Properties predicted by machine learning for materials that may not exist (not first-principles results).

Task: estimate the ML-HSE06 + spin-orbit coupling result for an In0.5625Al0.1875Ga0.25As/GaP0.25Sb0.75 heterostructure, strained to InP (001) (remark: this method failed a lab check).
Answer: hole barrier from In0.5625Al0.1875Ga0.25As into GaP0.25Sb0.75 -0.63 eV

Q: What does ML-HSE06 + spin-orbit coupling give for an In0.5625Al0.4375As0.9375Sb0.0625/In0.25Al0.75As0.6875Sb0.3125 heterostructure, strained to InP (001) (remark: this method failed a lab check)?
A: The hole barrier from In0.5625Al0.4375As0.9375Sb0.0625 into In0.25Al0.75As0.6875Sb0.3125 is -0.13 eV.

Q: What does ML-HSE06 + spin-orbit coupling give for an Al0.9375Ga0.0625As0.3125P0.6875/In0.1875Al0.75Ga0.0625P heterostructure, strained to InP (001) (remark: this method failed a lab check)?
A: The hole barrier from Al0.9375Ga0.0625As0.3125P0.6875 into In0.1875Al0.75Ga0.0625P is 0.07 eV.

Task: estimate the ML-HSE06 + spin-orbit coupling result for an Al0.75Ga0.25As/Hg0.25Cd0.75S heterostructure, strained to GaAs (001) (remark: this method failed a lab check).
Answer: hole barrier from Al0.75Ga0.25As into Hg0.25Cd0.75S 0.78 eV

Q: What does ML-HSE06 + spin-orbit coupling give for AlAs0.9375P0.0625/ZnSe on GaSb(110) (remark: this method failed a lab check)?
A: The hole barrier from AlAs0.9375P0.0625 into ZnSe is 0.45 eV.

Task: estimate the ML-HSE06 + spin-orbit coupling result for an Al0.25Ga0.75As/Si0.125Ge0.875 heterostructure, strained to GaAs (001) (remark: this method failed a lab check).
Answer: hole barrier from Al0.25Ga0.75As into Si0.125Ge0.875 -0.64 eV

Task: estimate the ML-HSE06 + spin-orbit coupling result for an InP/In0.6875Ga0.3125As0.0625P0.9375 heterostructure, strained to In0.375Ga0.625As (001) (remark: this method failed a lab check).
Answer: hole barrier from InP into In0.6875Ga0.3125As0.0625P0.9375 -0.04 eV

Task: estimate the ML-HSE06 + spin-orbit coupling result for a ZnTe/In0.5625Al0.4375As0.125P0.875 heterostructure, strained to InP (001) (remark: this method failed a lab check).
Answer: hole barrier from ZnTe into In0.5625Al0.4375As0.125P0.875 0.59 eV

Q: What does ML-HSE06 + spin-orbit coupling give for an InAs0.1875P0.8125/AlSb heterostructure, strained to InAs0.1875P0.8125 (001) (remark: this method failed a lab check)?
A: The hole barrier from InAs0.1875P0.8125 into AlSb is -0.76 eV.

Task: estimate the ML-HSE06 + spin-orbit coupling result for GaAs0.4375Sb0.5625/In0.6875Ga0.3125As on GaSb(001) (remark: this method failed a lab check).
Answer: hole barrier from GaAs0.4375Sb0.5625 into In0.6875Ga0.3125As 0.36 eV

Task: estimate the ML-HSE06 + spin-orbit coupling result for AlP0.8125Sb0.1875/In0.5625Al0.375Ga0.0625P on InP(110) (remark: this method failed a lab check).
Answer: hole barrier from AlP0.8125Sb0.1875 into In0.5625Al0.375Ga0.0625P 0.26 eV

Q: What does ML-HSE06 + spin-orbit coupling give for Al0.1875Ga0.8125Sb/In0.1875Ga0.8125As0.25Sb0.75 on InAs(001) (remark: this method failed a lab check)?
A: The hole barrier from Al0.1875Ga0.8125Sb into In0.1875Ga0.8125As0.25Sb0.75 is 0.01 eV.

Task: estimate the ML-HSE06 + spin-orbit coupling result for an In0.3125Al0.125Ga0.5625P/AlAs0.3125P0.0625Sb0.625 heterostructure, strained to GaAs (110) (remark: this method failed a lab check).
Answer: hole barrier from In0.3125Al0.125Ga0.5625P into AlAs0.3125P0.0625Sb0.625 -0.91 eV

Q: What does ML-HSE06 + spin-orbit coupling give for an InAs/In0.4375Al0.5625P0.1875Sb0.8125 heterostructure, strained to Al0.3125Ga0.6875Sb (001) (remark: this method failed a lab check)?
A: The hole barrier from InAs into In0.4375Al0.5625P0.1875Sb0.8125 is -0.30 eV.

Q: What does ML-HSE06 + spin-orbit coupling give for an Al0.25Ga0.75As0.625P0.375/GaP heterostructure, strained to GaAs (001) (remark: this method failed a lab check)?
A: The hole barrier from Al0.25Ga0.75As0.625P0.375 into GaP is 0.02 eV.

Task: estimate the ML-HSE06 + spin-orbit coupling result for an In0.125Ga0.875As/Al0.6875Ga0.3125As0.4375Sb0.5625 heterostructure, strained to In0.5625Al0.4375P (110) (remark: this method failed a lab check).
Answer: hole barrier from In0.125Ga0.875As into Al0.6875Ga0.3125As0.4375Sb0.5625 -0.38 eV